compound  space group  theory  remark  result
melt-quenched amorphous Si₀.₆₄Ti₀.₂₂Y₀.₁₄O₁.₉₃  -  ML-r2SCAN  a learned potential made the glass  energy of formation -3.08 eV per atom
CdInI₃  C2/m  ML-HSE06  -  predicted band-gap energy 2.70 eV
KAu(IO₃)₄  P1  ML-r2SCAN  -  high-frequency dielectric constant 3.96
amorphous Sb26Ga15In12Se47  -  ML-r²SCAN with HSE06's shift  a learned potential made the glass; this method failed a lab check  predicted Eg (Tauc) 0.75 eV